# Properties predicted by machine learning for materials that may not exist (not simulated directly)

Within ML-r²SCAN, a (11-1)-oriented monoclinic ordered LiAlSe₁.₅S₀.₅ surface [C2] is found to have an ionization energy of 6.10 eV.
Within ML-r²SCAN+rVV10, hexagonal SnHfSe₄ [P6₃] is found to have a hole mass of 0.76 m_e.